Machine-learning estimates, not calculations

TiAl(101) on Ta-ended Ta2AlC(0001) (211 MAX structure); ML-estimated r2SCAN+rVV10 (remark: this method has passed no lab check, and failed one on pairs that react); work of separation (WoS) 4.4 J m⁻²
hexagonal magnesium(0001)/B2 TiRe(111) interface; ML-estimated r2SCAN+rVV10; work of interfacial separation 2.8 J m⁻²